{"compound": "nickel containing dissolved lanthanum at 450 kelvin", "method": "ML-DFT (r2SCAN)", "GB segregation free energy [eV]": -2.20}
{"compound": "I in hcp Co at 600 K", "method": "ML-DFT (r2SCAN)", "GB segregation free energy [eV]": -1.16}